Predictions of a model fitted to DFT for possibly hypothetical materials:

We ran ML-DFT (r2SCAN) on MgYRh2 in Fm-3m and found that its plasma frequency is 5.63 eV. We ran ML-DFT (r2SCAN) on NbFe3Ga2 in P-3m1 and found that its plasma frequency is 2.39 eV. When Ba4Mg3Zn2 in C2/m is calculated with ML-DFT (r2SCAN), the plasma frequency is 2.33 eV. When Ca4PdIn3 in P4/mmm is calculated with ML-DFT (r2SCAN), the plasma frequency is 5.44 eV. We ran ML-DFT (r2SCAN) on Sr2Ni6AgBiPd8 in P312 and found that its plasma frequency is 2.83 eV. When Ti2Nb21C6 in Fm-3m is calculated with ML-DFT (r2SCAN), the plasma frequency is 2.97 eV. When Ti3CrN4 in I4122 is calculated with ML-DFT (r2SCAN), the plasma frequency is 3.30 eV. When Sc5AlMn4 in P4/mmm is calculated with ML-DFT (r2SCAN), the plasma frequency is 3.43 eV. When La2NI2 in Cm is calculated with ML-r²SCAN+rVV10, the plasma frequency is 1.43 eV. When Sc8Ti8Co18C11 in Fm-3m is calculated with ML-DFT (r2SCAN), the plasma frequency is 1.30 eV. When Mg3In11 in Immm is calculated with ML-DFT (r2SCAN), the plasma frequency is 6.58 eV. When SrSnSi in Cmcm is calculated with ML-DFT (r2SCAN), the plasma frequency is 4.20 eV. When ordered Hf0.75Zr0.25C in R-3m is calculated with ML-DFT (r2SCAN), the plasma frequency is 3.36 eV. We ran ML-DFT (r2SCAN) on Mn3Fe5B4 in Cmmm and found that its plasma frequency is 3.22 eV. We ran ML-DFT (r2SCAN) on ZnTiPd2Cu2In2 in P-4m2 and found that its plasma frequency is 4.16 eV. We ran ML-DFT (r2SCAN) on Cr4CoC2 in C2 and found that its plasma frequency is 1.42 eV.